- Cu2BeSiSe4 in I-42m, T = 300 K: ML-r²SCAN+rVV10 phonon thermal conductivity for a grain size of 100 nm 3.76 W/mK
- BiAgV2O7 in C2: ML-HSE06 hybrid DFT predicted minimum vertical gap between the valence and conduction bands 3.50 eV
- NaNiP14 in F-43m: ML-r2SCAN meta-GGA spectral reflectance R(λ) at 650 nm 31.6 %
- BaMg2Zn2 in P21/m: ML-r2SCAN meta-GGA longitudinal acoustic velocity 3.52 km/s
- NiPdPtCu in I-4m2: ML-r2SCAN meta-GGA absorption cross section per particle volume (C_abs/V) for a small sphere immersed in water, 400 to 700 nm 15.6 μm²/μm³
- La2AsS in P4/mmm: ML-r²SCAN+rVV10 mean acoustic wave velocity 3.14 km/s
- Ti3NbO2 in Cm: ML-r2SCAN meta-GGA hydrostatic bulk modulus 186 GPa
- Y2SnAl in P4/mmm: ML-r2SCAN meta-GGA spectral reflectance R(λ) at 650 nm 53.7 %
- Sr6Ag2Rh2Se5S4 in Cmcm: ML-r2SCAN meta-GGA energy offset between the first and second valence bands 0.002 eV
- LaNiRhAs2 in P4/nmm: ML-r2SCAN meta-GGA current spin polarization 13 %
- (0001) Sr3MoO6 surface in R-3: ML-r2SCAN meta-GGA isotropic part of the surface stress tensor (positive for tension) 0.20 N/m
- ScCd2Sn7Se4S2 in P2/m: ML-r2SCAN meta-GGA ε_2^inter(5 eV) 6.32
- Fm-3m BaSe(100) on P-31m BaSb2O6(10-12): ML-r²SCAN+rVV10 with HSE06 band edges band offset CBM(film) − CBM(substrate) 0.51 eV
- ErSc2In2 in P-3m1: ML-r2SCAN meta-GGA C33 123 GPa
- ScBiSe2O in P21/m, T = 300 K: ML-r²SCAN+rVV10 C_V 1.68 MJ/(m³ K)
- Ga2Si2O7 in C2/m, T = 300 K: ML-r2SCAN meta-GGA median lifetime of heat-carrying phonons 7.0 ps
- Ag2FeO4 in P21/c: ML-r²SCAN+U phonon cut-off frequency ν_max 724 1/cm
- Y2Mg3Ni2 in Cmmm: ML-r2SCAN meta-GGA fractional change in magnetic moment per fractional change in volume 1.51
- Y3Zn2PdSn3 in P-62m: ML-r2SCAN meta-GGA ε_2^inter(1.25 eV) 24.6
- ZrPdAgPt in Pmmm: ML-r2SCAN meta-GGA resistivity–mean free path product along the best axis 11.7 ×10⁻¹⁶ Ω m²
- Ni6AuSb in P-6m2: ML-r2SCAN meta-GGA hydrostatic bulk modulus 186 GPa
- ZrCo5Ni4 in P4/mmm: ML-r2SCAN meta-GGA B/G ratio 2.38
- BaAuTi2 in Cmcm: ML-r2SCAN meta-GGA resistivity–mean free path product along the best axis 19.2 ×10⁻¹⁶ Ω m²
- Ba3Bi2(AsO4)4 in C2/c: ML-r2SCAN meta-GGA ∂E_g/∂p 28 meV/GPa
- CaGeTe2 in Pm: ML-r²SCAN+rVV10 C12 23 GPa
- Sc6Rh2Sn in Immm, neutral Sc vacancy: ML-r2SCAN meta-GGA M_tot(with vacancy) − M_tot(pristine) 0.001 μ_B
- Au3PdGa2 in P4/mmm: ML-r2SCAN meta-GGA B/G ratio 7.24
- dibarium trisilicate in P21/c, T = 300 K: ML-r2SCAN meta-GGA phononic thermal diffusivity 0.83 mm²/s
- Na2MgBr4 in Pca21: ML-r²SCAN+rVV10 spacing of the two lowest CBs 0.85 eV
- Ba2InGaS5 in Cmc21, T = 300 K: ML-r²SCAN+rVV10 C_V 1.53 MJ/(m³ K)
- Ca3(BO3)(OH)2F in P1: ML-r²SCAN shifted to the HSE06 gap 589 nm refractive index 1.63
- MgAs2 in Pna21: ML-r²SCAN+rVV10 effective hole mass along the crystallographic c axis 0.67 mₑ